Estimated by a model fitted to DFT

According to ML-HSE06, Ag on Zn's site next to a vacancy of Zn in wurtzite ZnO has a fixed-charge binding energy for Ag_Zn(0) + v_Zn(-2) → Ag_Zn–v_Zn(-2) of 0.56 eV.
At the ML-HSE06 level, a Fe_i interstitial beside P on the In site in cubic InP in F-43m shows a neutral-state association energy of 0.88 eV.
At the estimated r2SCAN level, the 0 state of interstitial Si in germanium shows a migration barrier of 0.61 eV.
At the estimated HSE06 level, the W_Be-N_i pair in α-BeO (remark: shallow levels aren't counted) shows a ε(-2/-3) − E_V of 7.94 eV.
According to ML-estimated HSE06, a Cr_i interstitial next to a F_i interstitial in diamond (C) (remark: shallow levels aren't counted) has a +1/0 level relative to the VBM of 2.71 eV.
According to ML-estimated HSE06, Se on Si's site next to interstitial N in 4H-SiC (remark: shallow levels aren't counted) has a transition level above valence band (+1/0) of 2.5 eV.
At the ML-HSE06 level, substitutional K on the Si site next to one Ga atom in place of a host Si atom in diamond cubic Si in Fd-3m shows a binding energy of the pair in charge state +2 of 1.67 eV.
At the ML-HSE06 level, a nearest-neighbor pair of a Zr_O substitution and Zn substituting for Zr in zircon, ZrSiO4 shows a binding energy associated with Zn_Zr(-2) + Zr_O(+1) → Zn_Zr–Zr_O(-1) of 2.21 eV.